| Crystal | Space group | Case | Theory | Result |
|---|---|---|---|---|
| PdZr₂S₄ | No. 12 | neutral point defect v_{Pd}, Pd-rich | ML-r²SCAN+rVV10 | formation energy E_f 0.36 eV |
| Ca₄SnAs₄ | No. 9 | - | ML-DFT-r2SCAN | static εr 18.6 |